# Machine-learning estimates for possibly hypothetical materials (not first-principles results)

O4SeV (space group P21/c, no. 14)
functional: ML-r2SCAN+U
remark: without LO-TO splitting
maximum zone-center phonon frequency (no LO-TO splitting): 958 cm-1